These calculated values have been blurred a little, so none is exact

When Sn_Hf-Sc_Hf in monoclinic HfO2 (P2_1/c, #14) is calculated with approximate hybrid DFT (HSE06), the Eb ((Sc_Hf-Sn_Hf)^3- from Sc_Hf^1- + Sn_Hf^2-, positive = bound) is -0.49 eV.
When Y_Zr-Si_Zr in baddeleyite (ZrO2) is calculated with approximate hybrid DFT (HSE06), the Eb ((Si_Zr-Y_Zr)^0 from Si_Zr^1+ + Y_Zr^1-, positive = bound) is 0.4 eV.
We ran approximate hybrid DFT (HSE06) on Zn_Ga-Be_Ga in α-GaN (remark: the host may rearrange around Be_Ga–Zn_Ga(+1)) and found that its Eb (EF at the VBM, positive = bound) is 0.76 eV.
When V_In-Ga_Zn in InGaZnO4 (P2/m, #10) (compositionally ordered alloy) is calculated with approximate hybrid DFT (HSE06) (remark: Ga_Zn–v_In can rearrange into a lower defect), the Eb ((Ga_Zn-V_In)^2- from Ga_Zn^1+ + V_In^3-, positive = bound) is 0.91 eV.
We ran approximate hybrid DFT (HSE06) on K_i-C_Si in quartz (SiO2) (P3_221, #154) and found that its Eb (neutral defects, positive = bound) is 1.81 eV.
We ran approximate hybrid DFT (HSE06) on C on O's site next to Mg on Al's site in alpha-Al2O3 (R-3c) and found that its Eb ((C_O-Mg_Al)^1- from C_O^0 + Mg_Al^1-, positive = bound) is 0.09 eV.